# Learned estimates of DFT results for known or invented materials

We ran ML-r²SCAN on Y16CoTe7O48 (P1) and found that its density is 5.69 g/cm³.
When Bi3I7Te (P3m1, trigonal) is calculated with ML-r²SCAN+rVV10, the density is 5.86 g/cm³.
When InOSb (C2/m, monoclinic) is calculated with ML-rev-vdW-DF2, the density is 6.19 g/cm³.
We ran ML-r²SCAN+rVV10 on calcium pyrotantalate (Fd-3m, cubic) and found that its density is 6.58 g/cm³.
We ran ML-r²SCAN on GaO4Ta (Pbca, orthorhombic) and found that its density is 8.16 g/cm³.
When BaLaN2O4SnTa (P21, monoclinic) is calculated with ML-HSE06, the density is 7.91 g/cm³.
When Ba6SbP2S (P21/c) is calculated with ML-r²SCAN+rVV10, the density is 4.33 g/cm³.
We ran ML-r²SCAN on F2Ir5Rh5 (F-43m, cubic) and found that its density is 14.9 g/cm³.